Properties predicted by machine learning for known or invented materials

[ML-r²SCAN] B in Pd at 700 K: free energy of solute segregation to grain boundaries = -0.31 eV
[ML-r²SCAN] amorphous Fe25B39Co36 (remark: a learned potential made the glass): formation energy = -0.04 eV atom⁻¹